Ba<sub>5</sub>SiGe<sub>2</sub>O<sub>11</sub> in P-1, triclinic by ML-r2SCAN -> mean κ<sub>lat</sub> at 300 K with no phonon–isotope scattering (r2SCAN phonon BTE) 0.8 W/(m·K)
SbGeTe3 in R-3, at 300 K by ML-r2SCAN+rVV10 -> lattice thermal conductivity κ<sub>pure</sub> of isotopically pure material 1.8 W/(m·K)
Sn<sub>2</sub>CrGeP<sub>6</sub>O<sub>24</sub> in P1, triclinic, T/K = 300 by ML-r2SCAN -> lattice thermal conductivity κ<sub>pure</sub> of isotopically pure material 2.0 W/(m·K)
CaCe<sub>3</sub>GeS<sub>7</sub> in P-1, triclinic, T/K = 300 by ML-r2SCAN -> lattice thermal conductivity κ<sub>pure</sub> of isotopically pure material 1.5 W/(m·K)
Cu2AlHoS4 in P41212 by ML-r2SCAN -> mean κ<sub>lat</sub> at 300 K with no phonon–isotope scattering (r2SCAN phonon BTE) 1.5 W/(m·K)
Nb<sub>2</sub>AgPS<sub>10</sub> in C2/c, monoclinic, T/K = 300 by ML-r2SCAN -> lattice thermal conductivity κ<sub>pure</sub> of isotopically pure material 0.8 W/(m·K)
V<sub>2</sub>AlO<sub>4</sub> in Cm, monoclinic, T/K = 300 by ML-r2SCAN+U -> lattice thermal conductivity κ<sub>pure</sub> of isotopically pure material 26 W/(m·K)
Sr2WO5 in C2/c by ML-r2SCAN -> mean κ<sub>lat</sub> at 300 K with no phonon–isotope scattering (r2SCAN phonon BTE) 2.2 W/(m·K)
CuSc<sub>2</sub>Ge<sub>4</sub>S<sub>3</sub>O<sub>9</sub> in P-1, triclinic, T/K = 300 by ML-r2SCAN -> lattice thermal conductivity κ<sub>pure</sub> of isotopically pure material 5 W/(m·K)
AgBaSb in P63/mmc, temperature: 300 by ML-r2SCAN -> mean κ<sub>lat</sub> at 300 K with no phonon–isotope scattering (r2SCAN phonon BTE) 2.5 W/(m·K)
Pb<sub>2</sub>Fe<sub>3</sub>Zn<sub>3</sub>F<sub>16</sub> in P4<sub>2</sub>/mnm, tetragonal, T/K = 300 by ML-r2SCAN -> lattice thermal conductivity κ<sub>pure</sub> of isotopically pure material 1.7 W/(m·K)
AgGe3BS5 in C2221, temperature: 300 by ML-r2SCAN -> mean κ<sub>lat</sub> at 300 K with no phonon–isotope scattering (r2SCAN phonon BTE) 0.8 W/(m·K)
ZnAl2O4 in P21212, temperature: 300 by ML-r2SCAN -> mean κ<sub>lat</sub> at 300 K with no phonon–isotope scattering (r2SCAN phonon BTE) 14 W/(m·K)
BaCuRu2O7 in P-3m1, at 300 K by ML-r2SCAN -> lattice thermal conductivity κ<sub>pure</sub> of isotopically pure material 5 W/(m·K)
osmium tetrafluoride (OsF<sub>4</sub>) in C2/c, monoclinic, T/K = 300 by ML-r2SCAN+U+rVV10 -> lattice thermal conductivity κ<sub>pure</sub> of isotopically pure material 5 W/(m·K)
NpRb<sub>2</sub>O<sub>2</sub>Cl<sub>4</sub> in C2/m, monoclinic by ML-r2SCAN -> mean κ<sub>lat</sub> at 300 K with no phonon–isotope scattering (r2SCAN phonon BTE) 0.6 W/(m·K)